Surrogate-model predictions

{"compound": "wurtzite GaN", "space_group": "P63mc", "system": "Hf_Ga-Mo_Ga complex", "method": "ML-predicted HSE06", "reaction energy gain for Hf_Ga(+1) + Mo_Ga(0) + e⁻ → Hf_Ga–Mo_Ga(0) [eV]": 0.34}
{"compound": "α-Al2O3", "system": "Mo on Al's site next to P on O's site", "method": "ML-HSE06", "remark": "shallow levels aren't counted", "transition level above valence band (+2/+1) [eV]": 2.49}
{"compound": "SiC", "space_group": "P63mc", "system": "C-site Lu with an adjacent C vacancy in the +3 charge state, 4H", "method": "surrogate HSE06", "migration barrier [eV]": 5.44}
{"compound": "polar orthorhombic HfO2", "space_group": "Pca21", "system": "one W atom in place of a host Hf atom next to Fe on the Hf sublattice", "method": "ML-predicted HSE06", "remark": "shallow levels aren't counted", "transition level below conduction band (-1/-2) [eV]": 2.19}
{"compound": "wurtzite AlN", "system": "C on the Al site next to a S atom occupying a N site", "method": "ML-predicted HSE06", "reaction energy gain for C_Al(-2) + S_N(+1) → C_Al–S_N(-1) [eV]": 3.08}